* Li2LaInSe4 [I-42m]: ML-r2SCAN and HSE06 static dielectric constant ε0 15.7
* orthorhombic Ir6TaMg5 [Immm, #71]: ML-r²SCAN plasma frequency 5.56 eV